## rhombohedral Ti4Nb2Ga2Sn3SbO18 in R3m, rhombohedral
ML-r2SCAN+rVV10 results
shear modulus: 42.1 GPa